Approximate values from a learned model for real and hypothetical materials.

With ML-DFT-r2SCAN, we obtain for the a-SiO₂/a-HfO₂ interface with Ho–Sc oxide interlayer (cation ratio 50:50) (remark: a learned potential made the glass; this method failed a lab check; the HfO2 is largely crystalline) a threshold shift of -0.25 V.
With ML-DFT-r2SCAN, we obtain for the a-SiO₂/a-HfO₂ interface with Nb–Sc oxide interlayer (cation ratio 50:50) (remark: a learned potential made the glass; this method failed a lab check; the HfO2 is largely crystalline) a threshold shift of -0.11 V.
Calculations on the a-SiO₂/a-HfO₂ interface with Sn–Gd oxide interlayer (cation ratio 50:50, total cation dose 10.9×10¹⁴ cm⁻²) with ML-DFT-r2SCAN (remark: a learned potential made the glass; this method failed a lab check; the HfO2 is largely crystalline) yield a threshold shift of -0.23 V.
Calculations on the a-SiO₂/a-HfO₂ interface with Mo–V oxide interlayer (cation ratio 50:50) with ML-DFT-r2SCAN (remark: a learned potential made the glass; this method failed a lab check; the HfO2 is largely crystalline) yield a threshold shift of -0.25 V.